Q: What does ML-r2SCAN+rVV10 give for Ge₄BiSb₃Pd₁₂ in Pcca, no. 54?
A: The estimated energy band gap is 0.00 eV.

Task: estimate the ML-r2SCAN+rVV10 result for Rb₂N₂Te in C2/c, no. 15.
Answer: estimated energy band gap 1.90 eV

Task: estimate the ML-r²SCAN result for Cu₂BaF₇ in C2/c, no. 15.
Answer: estimated energy band gap 0.05 eV

Q: What does ML-r²SCAN give for PaTh₁₆SbO₃₅ in P1, no. 1?
A: The estimated energy band gap is 1.56 eV.

Q: What does ML-r²SCAN give for Y₃Ag₈O₆ in P3̄, no. 147?
A: The estimated energy band gap is 0.00 eV.

Q: What does ML-r2SCAN+rVV10 give for La5N4As in I4/mmm?
A: The estimated energy band gap is 0.00 eV.

Task: estimate the ML-r²SCAN result for Cd₂MgC₃O₉ in Cc, no. 9.
Answer: estimated energy band gap 4.01 eV

Q: What does ML-r²SCAN give for Ir₆AlV in R3m, no. 160?
A: The estimated energy band gap is 0.00 eV.

Q: What does ML-vdW-DF-cx give for GeCaO in P3m1, no. 156?
A: The estimated energy band gap is 0.00 eV.

Task: estimate the ML-r2SCAN+rVV10 result for ScLaP in P4/nmm, no. 129.
Answer: estimated energy band gap 0.00 eV

Q: What does ML-r²SCAN give for Ga4B6O15 in R3?
A: The estimated energy band gap is 5.39 eV.

Q: What does ML-r²SCAN give for Bi₈Ni₇Ti₄HfSr₇ in P1, no. 1?
A: The estimated energy band gap is 0.11 eV.